Estimates from a network trained on simulations for materials that may not exist

At the ML-r2SCAN level, indium dissolved at low concentration in fcc Pt shows a solution energy relative to the elemental solute of -1.7 eV.

At the ML-r2SCAN level, iridium dissolved at low concentration in bcc Ta shows a solution energy relative to the elemental solute of -1.9 eV.

According to ML-r2SCAN, yttrium dissolved at low concentration in Sn (I4_1/amd, No. 141) has a solution energy relative to the elemental solute of -1.2 eV.

According to ML-r2SCAN, silver dissolved at low concentration in Rh (Fm-3m, No. 225) has a solution energy relative to the elemental solute of 1.1 eV.

According to ML-r2SCAN, a dilute La solute in Zn (Fm-3m) has a solution energy relative to the elemental solute of 0.2 eV.

According to ML-r²SCAN+rVV10, dilute B on a lattice site (B_C) in C (P6_3/mmc, No. 194) has a solution energy relative to the elemental solute of 1.0 eV.